Within ML-r2SCAN+rVV10 with HSE06 band edges, the Fm-3m Al(111)/R-3m CdCN2(01-12) contact (remark: this method failed a lab check) is found to have an n-type barrier height of 1.51 eV. Within ML-r2SCAN+rVV10 with HSE06 band edges, Fm-3m Ag(110) on Pnma Tl2BeF4(001) (remark: this method failed a lab check) is found to have an n-type barrier height of 1.93 eV. the P4/mmm TiAl(110)/F-43m InP(110) contact, coincidence cell 2 was studied in ML-r2SCAN+rVV10 with HSE06 band edges (remark: this method failed a lab check), where its n-type barrier height equals 0.29 eV. Within ML-r2SCAN+rVV10 with HSE06 band edges, the Pnma HfSi(210)/Pna2_1 BeSiN2(010) contact (remark: this method failed a lab check) is found to have an n-type barrier height of 3.33 eV. the Pm-3m ZrRh3(110)/Fm-3m MgO(100) contact was studied in ML-r2SCAN+rVV10 with HSE06 band edges (remark: this method failed a lab check), where its n-type barrier height equals 3.10 eV. the P6_3/mmc Pt2Si3(0001)/Fd-3m Ge(110) contact was studied in ML-r2SCAN+rVV10 with HSE06 band edges (remark: this method failed a lab check), where its n-type barrier height equals 0.82 eV. the P6_3/mmc PtSn(10-11)/R-3c TeO3(01-12) contact was studied in ML-r2SCAN+rVV10 with HSE06 band edges (remark: this method failed a lab check), where its n-type barrier height equals 0.00 eV. the P6_3/mmc La(0001)/Pmn2_1 AgCd2GaS4(010) contact was studied in ML-r2SCAN+rVV10 with HSE06 band edges (remark: this method failed a lab check), where its n-type barrier height equals 0.17 eV. Within ML-r2SCAN+rVV10 with HSE06 band edges, the R-3m PtTe(0001)/R-3m Sb2Te3(0001) contact (remark: this method failed a lab check) is found to have an n-type barrier height of 0.02 eV. the P4/mmm MnIr(110)/C2/c Y2GeO5(20-1) contact was studied in ML-r2SCAN+rVV10 with HSE06 band edges (remark: this method failed a lab check), where its n-type barrier height equals 2.11 eV. the Cmcm FeAl6(100)/P-3m1 MgO2H2(0001) contact was studied in ML-r2SCAN+rVV10 with HSE06 band edges (remark: this method failed a lab check), where its n-type barrier height equals 2.54 eV. the Fm-3m TbTe(100)/P4/nmm LaOCl(001) contact was studied in ML-r2SCAN+rVV10 with HSE06 band edges (remark: this method failed a lab check; 4f levels left out), where its n-type barrier height equals 0.63 eV. the I4_1md NbAs(103)/P-31m CdAs2O6(10-10) contact was studied in ML-r2SCAN+rVV10 with HSE06 band edges (remark: this method failed a lab check), where its n-type barrier height equals 0.32 eV. Within ML-r2SCAN+rVV10 with HSE06 band edges, the P6_3/mmc Cr2AlC(10-10)/Fm-3m MgO(100) contact (remark: this method failed a lab check) is found to have an n-type barrier height of 3.12 eV. Within ML-r2SCAN+rVV10 with HSE06 band edges, the Pm-3m AuZn(110)/P4/nmm AgLaOS(001) contact, coincidence cell 4 (remark: this method failed a lab check) is found to have an n-type barrier height of 1.70 eV. Within ML-r2SCAN+rVV10 with HSE06 band edges, the P4/mcc TaTe4(100)/R-3m NaTlO2(10-14) contact (remark: this method failed a lab check) is found to have an n-type barrier height of 0.41 eV.